About these data: all values are estimated by a machine-learned model of the named method and are neither calculated nor measured. Some random noise has been added.

Our ML-estimated HSE06 estimate of the binding energy for La on a host lattice site paired with Te on the Si sublattice at nearest-neighbour distance in Si (Fd-3m) (remark: all defects neutral) is 2.64 eV.
Entry for a film of Rh(111) on TiO2(110) (rutile structure) with 3.9 atoms/nm² of Cr at the interface (remark: this method failed a lab check: a work of adhesion's change between two substrates): ML-estimated r2SCAN+rVV10 work of separation (relaxed separated slabs minus the joined interface, per unit area, with the impurity on its preferred side) = 1.9 J/m2.
ML-estimated r2SCAN+rVV10 relaxed film-substrate work of separation for Pt(111) on Li2O(111) (antifluorite structure) with a sheet density of 4.8e14 Cl atoms per cm² where the two meet (remark: this method failed a lab check: a work of adhesion's change between two substrates): 0.4 J/m².
ML-estimated r2SCAN predicts the dopant segregation energy (best interface site relative to the semiconductor interior, negative if the interface is preferred) for a single S interstitial at the junction of ZrSi and Si(110) (remark: an idealized interface) to be -1.06 eV.
For Br on the O sublattice and the P_O substitutional defect in adjacent positions in the monoclinic HfO2 lattice, the pair binding energy (neutral charge states, negative if unbound) at the ML-estimated HSE06 level of theory is 3.47 eV.
